Machine-learning estimates, not calculations

{"compound": "P63/mcm Nb5N6(0001) on Fm-3m LuS(100)", "method": "ML-r2SCAN+rVV10", "work of separation [J/m²]": 1.4}
{"compound": "Fm-3m CoSi2(110) on P42/mnm ZnF2(110)", "method": "ML-r2SCAN+rVV10", "remark": "this method failed a lab check: work of separation", "work of separation [J/m²]": 0.9}
{"compound": "P6/mmm BaAg5(0001) on Pm-3m LiTl(100)", "method": "ML-r2SCAN+rVV10", "work of separation [J/m²]": 1.4}
{"compound": "I4/mmm In(101)/I-42d SiO2(101)", "method": "ML-r2SCAN+rVV10", "remark": "this method failed a lab check: work of separation", "work of separation [J/m²]": 1.6}
{"compound": "Pm-3m YbPd(111)/Pm-3m NbO(100)", "method": "ML-r2SCAN+rVV10", "work of separation [J/m²]": 3.1}
{"compound": "Pm-3m RuAl(111)/R-3m Ca2PI(0001)", "method": "ML-r2SCAN+rVV10", "remark": "this method failed a lab check: work of separation", "work of separation [J/m²]": 0.9}
{"compound": "Fm-3m DyH2(110) on P21/m TaSe3(10-2)", "method": "ML-r2SCAN+rVV10", "work of separation [J/m²]": 1.5}
{"compound": "P4/mmm Ba2Nb5O9(001) on I-42m Cu2ZnGeS4(110)", "method": "ML-r2SCAN+rVV10", "remark": "this method failed a lab check: work of separation", "work of separation [J/m²]": 1}
{"compound": "Pm-3m PrCd(110)/Pm-3m ScPd3(100)", "method": "ML-r2SCAN+rVV10", "work of separation [J/m²]": 3.1}
{"compound": "P63/mmc Cd(0001)/Pna21 ZnCl2(010)", "method": "ML-r2SCAN+rVV10", "remark": "this method failed a lab check: work of separation", "work of separation [J/m²]": 0.3}
{"compound": "P-3m1 Ta2C(10-10)/P4/nmm ZrS(001)", "method": "ML-r2SCAN+rVV10", "work of separation [J/m²]": 2.8}
{"compound": "R-3m CuAlO2(01-12) on F-43m ZnTe(110)", "method": "ML-r2SCAN+rVV10", "work of separation [J/m²]": 0.6}
{"compound": "Pm-3n Mo3Si(100) on Fm-3m Ar(100)", "method": "ML-r2SCAN+rVV10", "remark": "this method failed a lab check: work of separation", "work of separation [J/m²]": 0.2}
{"compound": "P-6m2 WC(11-20) on Cm ScAl3N4(010) [wurtzite (11-20)]", "method": "ML-r2SCAN+rVV10", "remark": "this method failed a lab check: work of separation", "work of separation [J/m²]": 2.8}
{"compound": "P63mc PbI2(0001)/Fm-3m Li3Sb(111)", "method": "ML-r2SCAN+rVV10", "work of separation [J/m²]": 0.3}
{"compound": "Pm-3m SrMg(100)/I41/amd Mo2N(001)", "method": "ML-r2SCAN+rVV10", "work of separation [J/m²]": 2.7}
{"compound": "P63/mmc Re(0001) on P21 Te2O5(100)", "method": "ML-r2SCAN+rVV10", "remark": "this method failed a lab check: work of separation", "work of separation [J/m²]": 3.2}
{"compound": "Fd-3m LaRu2(100) on P63/mmc TiSe(10-10)", "method": "ML-r2SCAN+rVV10", "work of separation [J/m²]": 2.2}
{"compound": "I4/mcm Mo2B(101)/Cmcm ScGe(001)", "method": "ML-r2SCAN+rVV10", "work of separation [J/m²]": 3.7}
{"compound": "Fm-3m LaMg3(110)/Pm-3m HoHg(110)", "method": "ML-r2SCAN+rVV10", "work of separation [J/m²]": 2}
{"compound": "Cmcm CaAg(111)/R3m NiS(11-20)", "method": "ML-r2SCAN+rVV10", "work of separation [J/m²]": 2.2}
{"compound": "I-42d CuGaS2(110) on Fm-3m Rb2TeCl6(110)", "method": "ML-r2SCAN+rVV10", "work of separation [J/m²]": 0.4}
{"compound": "P4/nmm SmSF(001) on P63/mmc BaAgP(10-10)", "method": "ML-r2SCAN+rVV10", "work of separation [J/m²]": 0.6}
{"compound": "P63/mmc Sr(10-10)/Pnma PdGe(101)", "method": "ML-r2SCAN+rVV10", "work of separation [J/m²]": 2.2}
{"compound": "Pnma Ru4Si3(001)/Cc Ga2Se3(010)", "method": "ML-r2SCAN+rVV10", "remark": "this method failed a lab check: work of separation", "work of separation [J/m²]": 1.8}
{"compound": "P63/mmc Pt2Si3(0001)/P-3m1 ZrTe2(0001)", "method": "ML-r2SCAN+rVV10", "work of separation [J/m²]": 1.1}
{"compound": "F-43m InP(110)/R-3m NaHF2(01-12)", "method": "ML-r2SCAN+rVV10", "work of separation [J/m²]": 0.4}
{"compound": "Pm-3m YMg(110)/Cmce BaB2Se6(001)", "method": "ML-r2SCAN+rVV10", "remark": "this method failed a lab check: work of separation", "work of separation [J/m²]": 2.5}
{"compound": "P4/mmm Sr2Nb5O9(001)/Ibam SiSe2(110)", "method": "ML-r2SCAN+rVV10", "remark": "this method failed a lab check: work of separation", "work of separation [J/m²]": 0.7}
{"compound": "Im-3m Mo(110)/R-3c Ti2O3(0001)", "method": "ML-r2SCAN+rVV10", "work of separation [J/m²]": 2.3}
{"compound": "R3m NiS(11-20) on Fd-3m TiW(110) [bcc (110)]", "method": "ML-r2SCAN+rVV10", "work of separation [J/m²]": 3.6}
{"compound": "F-43m ZnS(110)/I-4 InPS4(100)", "method": "ML-r2SCAN+rVV10", "work of separation [J/m²]": 0.3}